Estimates for ideal, clean interfaces

orthorhombic YSi (010) with a hexagonal Ru7B3 (0001) overlayer was studied in ML-predicted r2SCAN+rVV10, where its ideal work of separation equals 3.37 J m-2.

AgMg (110) in contact with cubic perovskite-type KTaO3 (110) was studied in ML-predicted r2SCAN+rVV10 (remark: this method failed a lab check: a work of adhesion's change between two substrates), where its ideal work of separation equals 1.1 J m-2.